Ge1 O12 Si2 Sr6 in P-1, No. 2 by ML-HSE06 → predicted electronic band gap 5.57 eV